Compound	Symmetry	Functional	Ideal solar cell efficiency for a 0.5 μm thick absorber with direct absorption only [%]
Bi₃Al₃Sc₃F₂₉	Cm	ML-r2SCAN shifted to the HSE06 gap	1
VUNaO₆	P2₁/c	ML-r2SCAN shifted to the HSE06 gap	0
Sr₃BaSb₄O₁₄	I4̄m2	ML-r2SCAN shifted to the HSE06 gap	2
MnCdI₄	C2/m	ML-r2SCAN+rVV10 shifted to the HSE06 gap	1
Zn₅CaSrF₁₄	P1̄	ML-r2SCAN shifted to the HSE06 gap+SOC	0
CdLaSr₄AsH₁₀	C2	ML-r2SCAN shifted to the HSE06 gap	5
PbIn₄S₈	R3m	ML-r2SCAN shifted to the HSE06 gap	20
PrSF	P6̄m2	ML-r2SCAN shifted to the HSE06 gap	11
PbAl₂Y₆S₁₄	P3	ML-r2SCAN shifted to the HSE06 gap	20
NiMgLi₂F₆	R3	ML-r2SCAN shifted to the HSE06 gap	0
GaCa₂SbO₆	C2/m	ML-r2SCAN shifted to the HSE06 gap	0
UCe₂Cs₂S₆	C2/m	ML-r2SCAN+rVV10 shifted to the HSE06 gap	6
Pb₂CaBr₆	P3̄1m	ML-r2SCAN shifted to the HSE06 gap+SOC	2
Au₃PdMg₂F₁₈	Pnma	ML-r2SCAN+U+rVV10 shifted to the HSE06 gap	4
Rb2NaInCl6	I4/m	ML-r2SCAN+rVV10 shifted to the HSE06 gap	0
Cu₂BiCsCl₆	R3̄	ML-r2SCAN shifted to the HSE06 gap+SOC	9